Q: What does ML-r²SCAN with HSE06 band edges give for B on N's site in Ga2InN3 (space group P1) (in the growth that favours it most) (remark: further charges may be stable)?
A: The ΔE_f(q = +2) with the Fermi energy at the VBM is 2.88 eV.

Task: estimate the ML-r²SCAN with HSE06 band edges result for Pd vacancy in ZrMo5Pd3O18 (space group P21/c) (in the growth that favours it most) (remark: further charges may be stable).
Answer: ΔE_f(q = +2) with the Fermi energy at the VBM 1.70 eV

Task: estimate the ML-r²SCAN with HSE06 band edges result for Ir_Zn in ordered Cd0.75Zn0.25O (space group Cmmm) (optimal growth conditions for forming the defect) (remark: further charges may be stable).
Answer: ΔE_f(q = +2) with the Fermi energy at the VBM -1.50 eV

Task: estimate the ML-r²SCAN+rVV10 with HSE06 band edges result for Te vacancy in Bi4TeAs2Se3 (space group C2/m) (in the growth that favours it most) (remark: further charges may be stable).
Answer: ΔE_f(q = +2) with the Fermi energy at the VBM 0.67 eV

Q: What does ML-r²SCAN with HSE06 band edges give for V_Ti in ordered Ti0.5Hf0.5O2 (space group I41/a) (optimal growth conditions for forming the defect) (remark: further charges may be stable)?
A: The ΔE_f(q = +2) with the Fermi energy at the VBM is 3.22 eV.

Task: estimate the ML-r²SCAN with HSE06 band edges result for V_Te in Pb3SnTe4 (space group Cmmm) (optimal growth conditions for forming the defect) (remark: further charges may be stable).
Answer: ΔE_f(q = +2) with the Fermi energy at the VBM 0.95 eV

Q: What does ML-r²SCAN with HSE06 band edges give for Ta_i in YTaO4 (yttrium tantalate) (space group P-421c) (optimal growth conditions for forming the defect) (remark: further charges may be stable)?
A: The ΔE_f(q = +2) with the Fermi energy at the VBM is -3.86 eV.

Q: What does ML-r²SCAN with HSE06 band edges give for V_O in Na3Li8Er3O10 (space group C2/c) (optimal growth conditions for forming the defect) (remark: further charges may be stable)?
A: The ΔE_f(q = +2) with the Fermi energy at the VBM is -5.18 eV.

Task: estimate the ML-r²SCAN with HSE06 band edges result for V_Ga in BaSr4Ga2O8 (space group I4/mmm) (optimal growth conditions for forming the defect) (remark: further charges may be stable).
Answer: ΔE_f(q = +2) with the Fermi energy at the VBM 1.50 eV

Q: What does ML-r²SCAN with HSE06 band edges give for interstitial Ca in CaAl4S7 (space group Pmn21) (in the growth that favours it most) (remark: further charges may be stable)?
A: The ΔE_f(q = +2) with the Fermi energy at the VBM is -3.25 eV.

Q: What does ML-r²SCAN with HSE06 band edges give for V_O in Sr3(BO3)P (space group P63/mmc) (optimal growth conditions for forming the defect) (remark: further charges may be stable)?
A: The ΔE_f(q = +2) with the Fermi energy at the VBM is -0.34 eV.

Q: What does ML-r²SCAN with HSE06 band edges give for P on Cu's site in Sr2CuZn2P3 (space group P63/mmc) (in the growth that favours it most) (remark: further charges may be stable)?
A: The ΔE_f(q = +2) with the Fermi energy at the VBM is 1.64 eV.

Q: What does ML-r²SCAN+rVV10 with HSE06 band edges give for C_N in Ba3SbN (space group P63/mmc) (optimal growth conditions for forming the defect) (remark: further charges may be stable)?
A: The ΔE_f(q = +2) with the Fermi energy at the VBM is 0.56 eV.

Task: estimate the ML-r²SCAN with HSE06 band edges result for Ni_Cd in CdS (cadmium sulfide) (space group Fm-3m) (optimal growth conditions for forming the defect) (remark: further charges may be stable).
Answer: ΔE_f(q = +2) with the Fermi energy at the VBM -0.32 eV

Task: estimate the ML-r²SCAN+rVV10 with HSE06 band edges result for Fe_W in ordered W0.875Mo0.125S2 (space group P-6m2) (optimal growth conditions for forming the defect) (remark: further charges may be stable).
Answer: ΔE_f(q = +2) with the Fermi energy at the VBM 2.48 eV

Task: estimate the ML-r²SCAN+rVV10 with HSE06 band edges result for Co_Cd in ordered CdTe0.25Se0.75 (space group P-43m) (optimal growth conditions for forming the defect) (remark: further charges may be stable).
Answer: ΔE_f(q = +2) with the Fermi energy at the VBM 1.03 eV

Task: estimate the ML-r²SCAN with HSE06 band edges result for N on S's site in Li4P2S6 (space group P-3m1) (in the growth that favours it most) (remark: further charges may be stable).
Answer: ΔE_f(q = +2) with the Fermi energy at the VBM 2.39 eV

Q: What does ML-r²SCAN with HSE06 band edges give for Mn_Zn in Zn4V2O9 (space group P21) (optimal growth conditions for forming the defect) (remark: further charges may be stable)?
A: The ΔE_f(q = +2) with the Fermi energy at the VBM is -3.09 eV.

Q: What does ML-r²SCAN with HSE06 band edges give for O_i in Ti2O3(TeO3) (space group P1) (optimal growth conditions for forming the defect) (remark: further charges may be stable)?
A: The ΔE_f(q = +2) with the Fermi energy at the VBM is 0.33 eV.

Q: What does ML-r²SCAN with HSE06 band edges give for O_i in Sr2RhIrO8 (space group P-1) (optimal growth conditions for forming the defect) (remark: further charges may be stable)?
A: The ΔE_f(q = +2) with the Fermi energy at the VBM is 0.95 eV.

Task: estimate the ML-r²SCAN with HSE06 band edges result for V_N in Ca3Y3N5 (space group P-1) (optimal growth conditions for forming the defect) (remark: further charges may be stable).
Answer: ΔE_f(q = +2) with the Fermi energy at the VBM -1.91 eV

Q: What does ML-r²SCAN with HSE06 band edges give for V_S in aktashite (Cu6Hg3As4S12) (optimal growth conditions for forming the defect) (remark: further charges may be stable)?
A: The ΔE_f(q = +2) with the Fermi energy at the VBM is 0.92 eV.

Q: What does ML-r²SCAN with HSE06 band edges give for Al_Ge in GeO2 (germanium dioxide) (space group Pbca) (optimal growth conditions for forming the defect) (remark: further charges may be stable)?
A: The ΔE_f(q = +2) with the Fermi energy at the VBM is 0.76 eV.

Task: estimate the ML-r²SCAN with HSE06 band edges result for Ga_Ag in AgGaS2 (silver gallium sulfide) (space group I-42d) (optimal growth conditions for forming the defect) (remark: further charges may be stable).
Answer: ΔE_f(q = +2) with the Fermi energy at the VBM -1.27 eV